Estimated by a model fitted to DFT

SiC in F-43m, Sn_Si + V_Si complex carrying total charge -2, 3C by ML-predicted HSE06 => rate-limiting migration barrier 3.75 eV
ZnTe, Pd_i in the 0 charge state, zinc-blende by ML-predicted r2SCAN => rate-limiting migration barrier 0.33 eV
bulk 2H-MoS2 in P63/mmc, diffusion of interstitial vanadium, 1+ charge state by ML-predicted r2SCAN meta-GGA => migration barrier 1.21 eV
fluorite CaF2, diffusing Pt interstitials in charge state +1 by ML-r2SCAN => activation energy for migration 1.69 eV
TiO2 in I41/amd, diffusing Au interstitials, q = +2, anatase by ML-predicted r2SCAN => migration barrier 1.38 eV
CdTe, Sb on interstitial sites carrying total charge 0, zinc-blende by estimated HSE06 => energy barrier for diffusion (excluding formation) 0.55 eV
HfO2 in Pca21, C in interstitial configuration carrying total charge 0, polar orthorhombic by ML-r2SCAN => migration barrier 1.41 eV
GaAs, 0 state of mobile interstitial Fe, zinc-blende by surrogate r2SCAN => migration barrier 0.54 eV
SiGe, interstitial Re atom in the 0 charge state, ordered zinc-blende by surrogate r2SCAN => migration barrier 1.25 eV
GeO2 in P42/mnm, S migration by the vacancy mechanism, rutile, on O's site, paired with a vacancy of O, charge 0 by ML-estimated r2SCAN => rate-limiting migration barrier 3.66 eV
Al2O3 in C2/m, interstitial Fe diffusion, θ-phase, charge 0 by ML-estimated HSE06 => migration barrier 0.13 eV
ZrO2 in P42/nmc, diffusing Pd interstitials [+4], tetragonal by ML-predicted r2SCAN => kinetic barrier to long-range diffusion 2.48 eV